Estimated by a model fitted to DFT

| Crystal | Functional | Remark | Work of separation (WoS) [J/m²] |
|---|---|---|---|
| LaNi2(110) (Fd-3m) on a NdHg(100) (Pm-3m) substrate | ML-predicted r2SCAN+rVV10 | - | 2.8 |
| Rh2O3(001) (Pbcn) on a Gd2Ti2O7(110) (Fd-3m) substrate | ML-predicted r2SCAN+rVV10 | - | 1.5 |
| PdCoO2(01-12) (R-3m) on a SrAg5(10-10) (P6/mmm) substrate | ML-predicted r2SCAN+rVV10 | - | 2 |
| Mo3Ge(111) (Pm-3n) on an InGaO3(0001) (P6_3/mmc) substrate | ML-predicted r2SCAN+rVV10 | this method failed a lab check: work of separation | 2.7 |
| P63/mmc Os(0001) on P42/mnm MgF2(101) | ML-predicted r2SCAN+rVV10 | this method failed a lab check: work of separation | 0.9 |
| Fm-3m PtSn2(110) on Fm-3m Rh(111) | ML-predicted r2SCAN+rVV10 | - | 3.1 |
| I-4 ZnGa2Te4(100) on F-43m ZnTe(100) | ML-predicted r2SCAN+rVV10 | - | 0.7 |
| Mo(100) (Im-3m) on a GeTe(100) (Fm-3m) substrate | ML-predicted r2SCAN+rVV10 | this method failed a lab check: work of separation | 3.4 |
| NbGa3(101) (I4/mmm) on a LaZn5(0001) (P6/mmm) substrate | ML-predicted r2SCAN+rVV10 | - | 2.8 |
| W2C(010) (Pbcn) on a BiGaO3(100) (Pcca) substrate | ML-predicted r2SCAN+rVV10 | this method failed a lab check: work of separation | 2.9 |
| TiSi2(021) (Cmcm) on a ZnS(110) (F-43m) substrate | ML-predicted r2SCAN+rVV10 | this method failed a lab check: work of separation | 0.9 |
| VTc(110) (Pm-3m) on a Cu2O(110) (Pn-3m) substrate | ML-predicted r2SCAN+rVV10 | this method failed a lab check: work of separation | 2.9 |
| Pd3Sn(111) (Pm-3m) on a NbTe4(100) (P4/mcc) substrate | ML-predicted r2SCAN+rVV10 | - | 1.2 |
| K2Te(110) (Fm-3m) on a TiNiSn(110) (F-43m) substrate | ML-predicted r2SCAN+rVV10 | - | 1 |
| Ni(111) (Fm-3m) on a La(111) (Fm-3m) substrate | ML-predicted r2SCAN+rVV10 | - | 3.6 |
| Th(110) (Fm-3m) on a Nb(110) (Im-3m) substrate | ML-predicted r2SCAN+rVV10 | - | 2.9 |